Estimated by a model fitted to DFT

gallium selenide (0001) (P6$_3$/mmc) covered by tetragonal tin(110) was studied in surrogate r2SCAN+rVV10 (remark: this method failed a lab check: work of separation), where its work of separation equals 0.28 J m⁻².

Within surrogate r2SCAN+rVV10, hexagonal gallium(II) sulfide (0001) covered by tetragonal cesium azide (110) is found to have a work of separation of 0.02 J m⁻².

ε-ZnO$_2$H$_2$(010) covered by tetragonal Mn$_2$Au(110) was studied in surrogate r2SCAN+rVV10 (remark: this method failed a lab check: work of separation), where its work of separation equals 1.42 J m⁻².

Within surrogate r2SCAN+rVV10, P-3m1 SrMg2N2(0001) on F-43m GaN(110) is found to have a work of separation of 1.91 J m⁻².

Within surrogate r2SCAN+rVV10, Rh(001) on Pd-ended PdCoO2(0001) (delafossite structure) (remark: this method has passed no lab check, and failed one on pairs that react) is found to have a work of separation of 4.71 J m⁻².

γ-Ni(100) covered by tetragonal copper dialuminide (211) was studied in surrogate r2SCAN+rVV10, where its work of separation equals 4.59 J m⁻².

Within surrogate r2SCAN+rVV10, P213 PdGa(100) on C2/c BiVO4(010) (remark: this method failed a lab check: work of separation) is found to have a work of separation of 1.07 J m⁻².

cubic cobalt disilicide (110) covered by tetragonal NbPd$_3$(001) was studied in surrogate r2SCAN+rVV10, where its work of separation equals 4.34 J m⁻².

trigonal tellurium(10$\bar{1}$0) covered by orthorhombic BaPd(010) was studied in surrogate r2SCAN+rVV10 (remark: this method failed a lab check: work of separation), where its work of separation equals 1.78 J m⁻².

Within surrogate r2SCAN+rVV10, inverse perovskite Ti$_3$InN(100) covered by full-Heusler Co$_2$FeAl(100) is found to have a work of separation of 5.53 J m⁻².

tetragonal palladium sulfide (001) covered by cubic hafnium nitride (100) was studied in surrogate r2SCAN+rVV10 (remark: this method failed a lab check: work of separation), where its work of separation equals 2.67 J m⁻².

trigonal Ni$_2$In$_3$(10$\bar{1}$0) covered by hexagonal nickel antimonide (0001) was studied in surrogate r2SCAN+rVV10, where its work of separation equals 2.88 J m⁻².

silica(101) (I$\bar{4}$2d) covered by zinc-blende boron nitride (111)A was studied in surrogate r2SCAN+rVV10, where its work of separation equals 3.4 J m⁻².

Within surrogate r2SCAN+rVV10, P63/m Nb3S4(10-10) on Pm-3m HoHg(100) is found to have a work of separation of 2.51 J m⁻².

body-centered cubic lithium(100) covered by tetragonal Nb$_4$N$_5$(001) was studied in surrogate r2SCAN+rVV10, where its work of separation equals 2.02 J m⁻².

orthorhombic beryllium silicon nitride (010) covered by tetragonal PdHg(101) was studied in surrogate r2SCAN+rVV10 (remark: this method failed a lab check: work of separation), where its work of separation equals 1.5 J m⁻².

Within surrogate r2SCAN+rVV10, Pm-3m MgPd(110) on Pm-3m HoTl(110) is found to have a work of separation of 2.12 J m⁻².

Within surrogate r2SCAN+rVV10, cubic LaRu$_2$(111) covered by rhombohedral PdCoO$_2$(01$\bar{1}$5) is found to have a work of separation of 3.28 J m⁻².

orthorhombic Cu$_3$Sn(021) covered by hexagonal scandium diboride (10$\bar{1}$1) was studied in surrogate r2SCAN+rVV10, where its work of separation equals 2.64 J m⁻².

Within surrogate r2SCAN+rVV10, monoclinic indium tantalate (010) covered by tetragonal Ta$_5$Ge$_3$(110) (remark: this method failed a lab check: work of separation) is found to have a work of separation of 2.65 J m⁻².

cubic rubidium oxide (111) covered by γ-Ni(100) was studied in surrogate r2SCAN+rVV10 (remark: this method failed a lab check: work of separation), where its work of separation equals 0.62 J m⁻².

Within surrogate r2SCAN+rVV10, rhombohedral PdCoO$_2$(01$\bar{1}$2) covered by tetragonal V$_3$B$_2$(100) is found to have a work of separation of 3.83 J m⁻².

Within surrogate r2SCAN+rVV10, cubic platinum diphosphide (110) covered by γ-Mg$_2$GeO$_4$(110) is found to have a work of separation of 1.75 J m⁻².

Within surrogate r2SCAN+rVV10, Ti-terminated 211 MAX-type Ti$_2$GaC(0001) covered by nickel monoaluminide (110) (remark: this method has passed no lab check, and failed one on pairs that react) is found to have a work of separation of 4.21 J m⁻².